Surrogate-model predictions

{"compound": "orthorhombic Mo2C(010)/tetragonal HfO2(001)", "method": "ML-predicted r2SCAN+rVV10", "remark": "this method failed a lab check: work of separation", "work of separation per unit area [J m-2]": 2.01}
{"compound": "tetragonal Ti4O5(100)/cubic GaAs(111)A", "method": "ML-predicted r2SCAN+rVV10", "remark": "this method failed a lab check: work of separation", "work of separation per unit area [J m-2]": 1.95}